Approximate values: calculated results with some random noise added.

With the approximate r2SCAN (VASP, unrelaxed) functional, the Φ_Bn shift for B for Ge in plane 4 (site 3, with 3 Ge and 1 Si as neighbours) at a contact of amorphous Ti0.50(Si,Ge)0.50 on Si0.5Ge0.5, sample 3 works out to 0.7 eV.
For S_Si at the a-Ti0.50Si0.50/Si contact (plane 4, site 8, 4 Si neighbours, wide sample 9), the Φ_Bn shift expected from approximate r2SCAN (VASP, relaxed) is -0.53 eV.
What does approximate HSE06 + spin-orbit coupling give for the Φ_Bn shift of Al replacing Ge in layer 1 at an amorphous Ti0.50(Si,Ge)0.50 contact to Si0.5Ge0.5 (sample 9, site 4, nearest neighbours: 3 Ti, 2 Ge, 1 Si)? about 0.20 eV.
Note that the approximate r2SCAN (VASP, relaxed, spin orbit: False) Φ_Bn shift for substitutional Sb on Si site 2 (3 Ti and 2 Si neighbors) in the film of the amorphous Ti0.33Si0.67/Si contact (sample 3) is -0.2 eV.
For P for Si in plane 1 (site 1, with 1 Co and 3 Si as neighbours) at a contact of amorphous Co0.50Si0.50 on Si, sample 2, approximate r2SCAN (VASP, relaxed) gives the Φ_Bn shift as about -0.32 eV.
Applied to the boron dopant occupying germanium site 3, surrounded by 4 Ti and 3 Si, in the film of an a-Ti0.50(Si,Ge)0.50-on-Si0.5Ge0.5 contact (wide sample 3), approximate r2SCAN (VASP, relaxed, force limit: 0.01) gives the Φ_Bn shift as -0.11 eV.
Entry for Ga for Si in plane 2 (site 3, with 4 Si as neighbours) at a contact of amorphous Ni0.50Si0.50 on Si, sample 4: approximate HSE06 + spin-orbit coupling Φ_Bn shift = about 0.3 eV.
If you need the Φ_Bn shift for S for Ge in the film (site 8, with 4 Ti and 2 Ge as neighbours) at a contact of amorphous Ti0.50(Si,Ge)0.50 on Si0.5Ge0.5, wide sample 3, approximate HSE06 + spin-orbit coupling gives about 0.08 eV.
Property: Φ_Bn shift; system: Al for Si in plane 3 (site 1, with 4 Si as neighbours) at a contact of amorphous Ti0.50Si0.50 on Si, sample 11; approximate r2SCAN (VASP, unrelaxed, k points: 4) value: about 0.27 eV.
For the Φ_Bn shift for substitutional Se on Si site 3 (4 Ti and 1 Si neighbors) in the film of the amorphous Ti0.50Si0.50/Si contact (sample 10), the approximate r2SCAN (VASP, relaxed) value is about 0.1 eV.
In approximate r2SCAN (Ansatz, on VASP's structure, k points: 4, spin orbit: False), the Φ_Bn shift associated with the boron dopant replacing silicon at site 2 of atomic plane 3 (coordinated by 4 Si) at the interface between silicon and amorphous Hf0.50Si0.50, sample 1 is 0.7 eV.
For substitutional Sb on Si site 8 (8 Ti and 1 Si neighbors) in the film of the amorphous Ti0.62Si0.38/Si contact (sample 2), the Φ_Bn shift expected from approximate r2SCAN (VASP, relaxed, spin orbit: False) is 0.2 eV.
The approximate HSE06 + spin-orbit coupling Φ_Bn shift for an amorphous Ti0.50(Si,Ge)0.50 contact to Si0.5Ge0.5 with Al substituted for Si at film site 11 (coordinated to 7 Ti and 3 Si, wide sample 3) is 0.12 eV.
